ordered K1.25Na0.75MoO4 in P1, #1, Na-site Sc by ML-r2SCAN with HSE06 band edges (remark: further charges may be stable) => (+1/0) thermodynamic transition level above the valence band edge 5.0 eV
SiPd3Pt14Rh2 in P-6m2, (30-31) surface by ML-RPBE => OH adsorption energy using the revised PBE functional of Hammer, Hansen and Nørskov 0.2 eV
MgSi10Ge10 in I4/m, temperature: 300 by ML-r2SCAN meta-GGA => average LTC at 300 K excluding isotope scattering, from r2SCAN Boltzmann transport calculations 16 W/m·K
a-As–Sb–Te–Se (33 at.% As, 30 at.% Sb, 14 at.% Te and 23 at.% Se) by ML-r2SCAN meta-GGA (remark: a learned potential made the glass) => static dielectric constant 29
Cs2VSe3 in C2/m by ML-r2SCAN meta-GGA => clamped-ion permittivity ε_∞ computed with the r2SCAN functional 4.3
lanthanum indate/Ba0.5Pb0.5Zr0.5Sn0.5O3 on Ba0.5Pb0.5TiO3(001) by an ML model of a dielectric-dependent hybrid+SOC (remark: this method failed a lab check) => VBO (LaInO3 − Ba0.5Pb0.5Zr0.5Sn0.5O3) 0.0 eV
Na8N2Te in I41md, point defect Te_{N} by ML-DD-RSH-CAM (remark: further charges may be stable) => (+1/0) thermodynamic transition level above the valence band edge 2.6 eV
Ti4AlC2Sb in P-6m2 by ML-r2SCAN meta-GGA => heat of formation -0.8 eV/atom